Estimates for ideal, clean interfaces

With ML-predicted r2SCAN+rVV10, we obtain for NbAu2 (10-10) (P6/mmm) on top of CuSbS2 (001) (Pnma) (remark: this method failed a lab check: work of separation) an ideal work of separation of 2.87 J/m².